Estimates, from a fitted model

For each compound: ML-estimated band gap [eV]; ML-estimated ΔH_f [eV/atom]; ML-estimated Debye temperature θ_D [K]
AgMgP, 0.8 -0.42 320
MnTl₂SiTe₄, 1.1 -0.33 130
Sr₃Al₂WO₉, 3.5 -3.18 540
Ga₂TeSe₄, 1.8 -0.53 210
K₂₁Mg₃Nb₃As₁₄, 1.2 -0.65 200
Sr₆Si₆O₂₄H₁₂, 7.0 -2.53 470
GaGe₀.₉₂Se₃S₀.₀₈, 2.1 -0.56 210
LaOGaS2 (space group P4/nmm), 2.7 -2.20 320
Ga₄Si₀.₉₇Pb₀.₀₃C₄, 1.9 0.08 560
Nd₀.₉₈Pr₀.₀₂VI₅O₁₆, 3.2 -1.02 250
SnBi1.92Sb0.08Te4, 0.21 -0.26 150
Ge₀.₆TePb₀.₄, 0.47 -0.27 170
Ag₂Hg₀.₂Cd₀.₈I₄, 2.7 -0.47 90
MgNAs, 2.0 -0.53 430
Mn₀.₀₃Cu₀.₉₇RhO₂, 2.0 -0.84 360
LiBiSe₂, 0.21 -0.73 200